Ba6OS5 (Pbca); ML-r2SCAN+rVV10; isochoric specific heat at 298 K: 0.287 J/(g K)